Neural-network predictions for possibly hypothetical materials:

[ML-r²SCAN+rVV10] (30-1) K3Nb6SBr17 surface [C2/c]: surface energy per unit area = 0.24 J m⁻²
[ML-r2SCAN] (041) ZrSiO surface [Cmcm]: surface energy per unit area = 0.92 J m⁻²